Estimated by a model fitted to DFT

| Compound | Symmetry | System | Method | Remark | Result |
|---|---|---|---|---|---|
| beta-Si₃N₄ | - | Te(N)–Zr(Si) | ML-predicted HSE06 | - | association energy (neutral defects, positive if bound) 1.84 eV |
| zircon (ZrSiO₄) | - | Ti(Zr)–V(Si) | ML-HSE06 | - | association energy ((Ti(Zr)–V(Si))⁻⁵ formed from Ti(Zr)⁻¹ + V(Si)⁻⁴, positive if bound) -1.02 eV |
| monoclinic HfO₂ | P2₁/c, no. 14 | Nb(Hf)–Cuᵢ | ML-HSE06 | - | association energy ((Nb(Hf)–Cuᵢ)⁰ formed from Nb(Hf)⁻¹ + Cuᵢ⁺¹, positive if bound) 0.75 eV |
| diamond cubic Si | Fd3̄m, no. 227 | Hf(Si)–Mnᵢ | ML-estimated HSE06 | - | association energy ((Hf(Si)–Mnᵢ)⁰ formed from Hf(Si)⁰ + Mnᵢ⁰, positive if bound) 0.37 eV |
| ordered Hf₀.₅Zr₀.₅O₂ | Pc, no. 7 | As(O)–La(Hf), an ordered alloy | estimated HSE06 | shallow levels aren't counted | (+4/+2) thermodynamic transition level above the valence band edge 1.92 eV |
| SiC | P63mc | Sn migration by the vacancy mechanism, 4H, on C's site, paired with a vacancy of C, charge -2 | ML-predicted HSE06 | - | migration barrier 4.59 eV |
| monoclinic ZrO₂ | - | In(Zr)–P(O) | surrogate HSE06 | shallow levels aren't counted | (+4/+2) thermodynamic transition level below the conduction band edge 2.82 eV |
| beta-Ga₂O₃ | C2/m, no. 12 | Mo(Ga)–Oᵢ | ML-predicted HSE06 | - | association energy ((Mo(Ga)–Oᵢ)⁰ formed from Mo(Ga)⁰ + Oᵢ⁰, positive if bound) 1.49 eV |